Estimated by a model fitted to DFT

According to estimated HSE06 hybrid DFT, a vacancy of Ga next to a vacancy of Ga in β-Ga2O3 (C2/m) has a binding energy of the complex (energy cost of separating the pair) for V_Ga (q = -2) + V_Ga (q = -1) ⇌ (V_Ga-V_Ga) (q = -3) of 0.19 eV.
According to ML-predicted r2SCAN meta-GGA, migration of the W_Be–V_Be pair in wurtzite beryllium oxide (-1 charge state) has a migration barrier of 2.6 eV.
At the ML-estimated HSE06 hybrid DFT level, a defect pair of a substitutional Sn atom and a substitutional vanadium atom in diamond-cubic germanium (remark: shallow levels aren't counted) shows a transition level (1−/1+) above E_v of 0.46 eV.
At the ML-predicted HSE06 hybrid DFT level, a defect pair of a Sn substitutional on Al and a H interstitial in sapphire (aluminum oxide) (remark: shallow levels aren't counted) shows a double acceptor level (2−/1−) above E_v of 6.6 eV.
At the estimated HSE06 hybrid DFT level, a defect pair of a substitutional As atom and a N interstitial in diamond (carbon) shows a binding energy of the complex (energy cost of separating the pair) for E_F at the VBM of -0.88 eV.
According to ML-HSE06 hybrid DFT, Al on Hf's site next to Zr on Hf's site in HfSiO4 (I41/amd) has a binding energy of the complex (energy cost of separating the pair) for Al_Hf (q = +1) + Zr_Hf (q = 0) ⇌ (Al_Hf-Zr_Hf) (q = +1) of 0.02 eV.
At the ML-HSE06 hybrid DFT level, a defect pair of an Y substitutional on Si and a H interstitial in alpha-quartz silica shows a binding energy of the complex (energy cost of separating the pair) for Y_Si (q = +1) + Hᵢ (q = +1) ⇌ (Y_Si-Hᵢ) (q = +2) of 0.7 eV.
According to surrogate HSE06 hybrid DFT, Na on Hf's site next to interstitial Hf in HfO2 (Pca21) (remark: shallow levels aren't counted) has a triple acceptor level (3−/2−) below E_c of 0.79 eV.